Estimated by a model fitted to DFT

Compound  System  Functional  Remark  Result
elemental silicon  nearest-neighbor Cu_i–Se_Si pair  ML-predicted HSE  shallow levels aren't counted  transition level below conduction band (+2/+1) 1.03 eV
gallium monoarsenide  nearest-neighbor Co_i–Si_Ga pair  ML-HSE  shallow levels aren't counted  transition level below conduction band (+2/0) 0.09 eV
anatase titanium(IV) oxide  nearest-neighbor Y_Ti–La_Ti pair  ML-predicted HSE  shallow levels aren't counted  transition level below conduction band (+1/0) 2.79 eV
monoclinic zirconium oxide  nearest-neighbor S_O–Ba_Zr pair  surrogate HSE  shallow levels aren't counted  transition level below conduction band (0/-2) 2.66 eV
sinoite (disilicon dinitride oxide)  nearest-neighbor W_Si–P_N pair  estimated HSE  shallow levels aren't counted  transition level below conduction band (-1/-2) 0.82 eV
zircon (ZrSiO4)  nearest-neighbor Si_Zr–Cl_O pair  surrogate HSE  shallow levels aren't counted  transition level below conduction band (0/-1) 1.55 eV
germanium  nearest-neighbor N_i–Bi_Ge pair  ML-HSE  shallow levels aren't counted  transition level below conduction band (+1/0) 0.6 eV
β-gallia  nearest-neighbor Si_O–B_Ga pair  ML-HSE  shallow levels aren't counted  transition level below conduction band (-1/-2) 0.33 eV